* Ti<sub>4</sub>AuZn<sub>3</sub> (Pmm2, No. 25): ML-r²SCAN energy of formation -0.26 eV per atom
* ZrO<sub>2</sub>–Ga<sub>3</sub>Al interface: ML-r²SCAN (remark: a learned potential made the glass; this method failed a lab check) effective work function 3.81 eV
* HfCo<sub>2</sub>Ge<sub>2</sub> (C2/m, No. 12), neutral v<sub>Co</sub> center, cobalt-rich environment: ML-r²SCAN defect formation energy 0.37 eV
* Mg<sub>5</sub>Tl<sub>3</sub>Ga<sub>8</sub>Fe<sub>7</sub> (C2, No. 5): ML-r²SCAN shear modulus 32.1 GPa